Estimates, from a fitted model

Columns: ML-estimated thermal conductivity [W m⁻¹ K⁻¹]; ML-estimated T_m [kelvins]; ML-estimated highest phonon frequency [cm⁻¹]; ML-estimated Knoop hardness [GPa]
gallium selenide (Ga<sub>4</sub>Se<sub>3</sub>), 1.58, 958, 280, 2.26
Cd<sub>4.6</sub>Nd<sub>0.4</sub>S<sub>3</sub>O<sub>12</sub>F, 1.35, 1223, 1200, 3.24
Li<sub>3</sub>LaSb<sub>1.96</sub>P<sub>0.04</sub>, 2.19, 1443, 350, 2.73
BeAl1.98S0.02O4, 27.7, 2153, 910, 16.4
aluminum indium phosphide (Al<sub>0.17</sub>In<sub>0.83</sub>P), 11.4, 1328, 400, 5.1
RuCeSe<sub>2</sub>O, 1.66, 1509, 450, 4.39
rubidium lead chloride (RbPb<sub>2</sub>Cl<sub>5</sub>), 0.472, 745, 220, 0.341
praseodymium silver selenide (PrAgSe<sub>2</sub>), 0.91, 1478, 180, 1.34